To the reader: each result here is what a machine-learned model estimates the named functional would give, not a calculation or measurement. Some random noise has been added.

System: the titanium-scandium pair (Tiᵢ–Scᵢ) in B4 ZnO; functional: ML-estimated HSE06; pairing energy (neutral defects, positive means attraction): about -0.3 eV.
Applied to Si-site Mg neighboring Ge-site Nb in zinc-blende Si₀.₅Ge₀.₅ (an ordered alloy), ML-estimated HSE06 gives the binding energy Eb (energy cost of separating the pair) for neutral pair from neutral constituents as 1.9 eV.
The ML-estimated HSE06 data give the binding energy (positive if they attract) (between neutral defects) for the Zn–Cu complex (Zn_{i}–Cu_{i}) in rutile GeO2 as about -0.1 eV.
The interstitial trapping energy obtained with ML-estimated HSE06 for the vacancy-centred In4V cluster in diamond-cubic Ge (Fd-3m) after capturing interstitial Au (remark: all defects neutral) is about 2.27 eV.
If ML-estimated r2SCAN is used for Pt at an interstitial site where Y2In meets SiGe(100) (remark: an idealized interface), the resulting bulk-to-interface segregation energy is -3.7 eV.
Note on an overlayer of Ir(111) on Pd2Si(11-21) (Fe2P type) with S at a dose of 9.4e14 cm^-2 at the buried interface (remark: this method has passed no lab check, and failed one on pairs that react): relaxed work of adhesion with ML-estimated r2SCAN+rVV10 is 1.1 J/m2.
The ML-estimated HSE06 data give the interstitial-to-cluster binding energy for a dopant-vacancy complex of composition Sn2V in diamond-cubic Ge (Fd-3m) with the C_i defect attached (remark: all defects neutral) as 4.6 eV.
The ML-estimated r2SCAN prediction for the work of separation of a layer of Mo(110) on a substrate of LaAlO3(10-10) (rhombohedral perovskite type) with 8.6e14 atoms/cm² of Cl sandwiched between them (remark: not checked against measurements) is 0.23 J/m2.
Using ML-estimated r2SCAN, we find that the interfacial segregation energy for the S interstitial at the buried interface of NiGe-covered SiGe(100) (remark: an idealized interface) is -3.1 eV.
For reference, the ML-estimated r2SCAN relaxed adhesion energy (work per area to split the interface, minimized over which surface keeps the impurity) for a layer of Au(111) on a substrate of Mo-terminated Mo2B(001) (CuAl2 type) with 1.1e15 atoms/cm² of Cl sandwiched between them (remark: not checked against measurements) is about 0.09 J/m2.
Turning to an interstitial Ru atom bound to the Ge2V complex in silicon (remark: all defects neutral), the ML-estimated HSE06 interstitial trapping energy amounts to 4.0 eV.
The ML-estimated r2SCAN value of the interface segregation energy for the Ta_i defect at the interface that Si(111) forms with PdGe (remark: an idealized interface) is -2.3 eV.
Based on ML-estimated HSE06, the association energy (positive = bound) for neutral pair from neutral constituents for a complex of Li in an interstitial position and a Be-on-Si substitution in 4H-silicon carbide is estimated at 3.4 eV.
For Cu(001) in contact with TiSi-terminated Ti5Si3(0001) (Mn5Si3 type) across an interface containing a sheet density of 8.4e14 N atoms per cm² (remark: this method has passed no lab check, and failed one on pairs that react), the relaxed adhesion energy (work per area to split the interface, minimized over which surface keeps the impurity) expected from ML-estimated r2SCAN+rVV10 is 1.25 J/m2.
